Estimates for ideal, clean interfaces

Ccce AuSn4(110) on P-3m1 SrMg2Bi2(10-11) by ML-estimated r²SCAN+rVV10 (remark: this method failed a lab check: work of separation) → work of separation 0.6 J/m²